* monolayer MoS2 on Y(0001): ML-r2SCAN+rVV10 unrelaxed work of adhesion 2.11 J/m2
* 1L WSe2/ZrSiS interface: ML-r2SCAN+rVV10 unrelaxed work of adhesion 0.31 J/m2
* 1L antimonene/TiC(100) interface: ML-r2SCAN+rVV10 unrelaxed work of adhesion 0.60 J/m2
* 1L ZrS2/Y(0001) interface: ML-r2SCAN+rVV10 unrelaxed work of adhesion 3.01 J/m2
* 1L SnO/Au(111) interface: ML-r2SCAN+rVV10 unrelaxed work of adhesion 1.12 J/m2
* monolayer SnS2 on Mo(111): ML-r2SCAN+rVV10 unrelaxed work of adhesion 7.90 J/m2
* 1L α-In2Se3 (tetrahedral In down)/Ir(100) interface: ML-r2SCAN+rVV10 unrelaxed work of adhesion 2.89 J/m2
* 1L MoSSe (S side down)/NbN(100) interface: ML-r2SCAN+rVV10 unrelaxed work of adhesion 1.33 J/m2
* monolayer Sb2Te3 on Sb(0001): ML-r2SCAN+rVV10 unrelaxed work of adhesion 0.32 J/m2
* monolayer HfSe2 on TiTe2: ML-r2SCAN+rVV10 unrelaxed work of adhesion 0.26 J/m2
* 1L α-In2Se3 (octahedral In down)/Ti2CCl2 interface: ML-r2SCAN+rVV10 unrelaxed work of adhesion 0.24 J/m2
* monolayer h-BN on Ti(0001): ML-r2SCAN+rVV10 unrelaxed work of adhesion 1.81 J/m2